Estimates, from a fitted model

ML-estimated band gap [eV]
BeSiAs2: 1.70
Ba6Er6Fe2S17: 1.42
PbI1.8Br0.2: 2.51
SbSCl0.08Br0.92: 2.15
Pr2InNO6: 2.87
Mn2Ge3Se3: 0.88
Ge0.29Sn0.71Te: 0.37
WS1.6Se0.4: 1.99
hexagonal Al2C (#194): 1.29
S0.1Se0.9O2: 4.25
Sn0.95B0.05O2: 3.90
NaZn2BCl1.6Br0.4O3: 5.94
Rb2VGa2PS8: 2.05
RbEuCl3: 3.05
NaGe2BiO6: 3.47
Ag1.01Ba6Sn5.99S16: 1.78
Y0.6Lu0.4MnO3: 1.13
Na4GeSe4: 2.47
Pr0.1Ba0.9MnO3: 2.20
Li3Y4Ta3Te5O19: 2.69
InCo6HO11: 1.42
RbHoCoS3: 1.56
Ba0.75Nb0.25Te4: 0.55
Nd0.63La0.37AlO3: 5.85
Al5Ge3N: 0.93
La0.98Fe0.6Mn0.4O3: 1.13
K3RbP2Br10: 2.65
Ge0.97Sn0.03S2: 3.40
K2NaLaBr6: 5.15
Ag0.064Cu0.256Mg2Se3: 1.45
BaDy2PtO5: 2.87
Hf6CI12: 0.81